Surrogate-model predictions

Crystal	Method	Remark	Work of separation W_sep [J/m²]
Re(0001) [P63/mmc]/YSi2(10-10) [P6/mmm] interface	ML-predicted r²SCAN+rVV10	-	3.7
NiBr2(0001) [R-3m]/BaSnF6(11-20) [R-3] interface	ML-predicted r²SCAN+rVV10	-	0.19
Nb3Se4(10-10) [P63/m]/CdCl2(0001) [R-3m] interface	ML-predicted r²SCAN+rVV10	this method failed a lab check: work of separation	0.49
TiTc(100) [Pm-3m]/Cu2ZnSnSe4(001) [I-4] interface	ML-predicted r²SCAN+rVV10	this method failed a lab check: work of separation	3.23
ZrTe(10-10) [P-6m2]/Si3N4(10-10) [P63/m] interface	ML-predicted r²SCAN+rVV10	this method failed a lab check: work of separation	0.62
interface between TiAl(101) and orthorhombic perovskite-type LaGaO3(100)	ML-predicted r²SCAN+rVV10	this method failed a lab check: a work of adhesion's change between two substrates	2.43
LaPd3(100) [Pm-3m]/Cu3Al(021) [Pmmn] interface	ML-predicted r²SCAN+rVV10	-	3.24
NbIr3(100) [Pm-3m]/Li(100) [Im-3m] interface	ML-predicted r²SCAN+rVV10	-	3.4
Cd(10-10) [P63/mmc]/YPd3(110) [Pm-3m] interface	ML-predicted r²SCAN+rVV10	-	2.99
P3121 GeO2(01-11) on Fddd RuAl2(111)	ML-predicted r²SCAN+rVV10	-	2.89
MoSe2(0001) [P63/mmc]/MgPSe3(0001) [R-3] interface	ML-predicted r²SCAN+rVV10	-	0.27
P4132 Ta3Al2C(100) on Pnma GeS(100)	ML-predicted r²SCAN+rVV10	this method failed a lab check: work of separation	1.91
PtSn(10-10) [P63/mmc]/PrH2(111) [Fm-3m] interface	ML-predicted r²SCAN+rVV10	-	1.45
CaTi2O4(010) [Cmcm]/Li(110) [Im-3m] interface	ML-predicted r²SCAN+rVV10	-	1.74
ScGe(010) [Cmcm]/AgLaOS(001) [P4/nmm] interface	ML-predicted r²SCAN+rVV10	this method failed a lab check: work of separation	1.59
R-3m PtTe(0001) on P-6m2 WN(0001)	ML-predicted r²SCAN+rVV10	-	2.27